Q: What does ML-r2SCAN+rVV10 with HSE06 band edges give for tin disulfide monolayer on a titanium diselenide electrode (remark: this method failed a lab check)?
A: The Schottky barrier to the conduction band is 0.51 eV.

Q: What does ML-r²SCAN give for a dilute Mn solute in Sb in Im-3m?
A: The enthalpy of solution from the pure element is -0.04 eV.

Task: estimate the ML-r2SCAN with HSE06's shift result for a-(SiO2)0.824(Al2O3)0.099(HfO2)0.077 (remark: a learned potential made the glass; this method failed a lab check).
Answer: estimated optical band gap Eg from the Tauc plot 6.51 eV

Q: What does ML-r2SCAN+rVV10 give for Cs5OsTc4OF29 in P1?
A: The formation enthalpy is -2.59 eV atom⁻¹.

Task: estimate the ML-r2SCAN+rVV10 result for V4Fe8Sb3Te8Se9 in Pm (remark: without LO-TO splitting).
Answer: highest optical phonon frequency at Γ 306 cm^-1

Q: What does ML-HSE06 give for TcSn15Ge31Si16S in P1?
A: The estimated E_gap is 0.52 eV.

Task: estimate the ML-r²SCAN result for SrCu9Ga4 in I4/mcm.
Answer: resistivity ρ at 300 K 18.5 uOhm cm

Task: estimate the ML-r2SCAN+rVV10 with HSE06 band edges result for substitutional Be on the Mo site in MoSeS in P6_3mc (remark: further charges may be stable).
Answer: (0/-1) defect level above the top of the valence band 0.35 eV